Surrogate-model predictions for real and hypothetical materials (not simulated directly):

We ran ML-r2SCAN on ScMoCr4 (F-43m) and found that its bulk modulus is 215 GPa.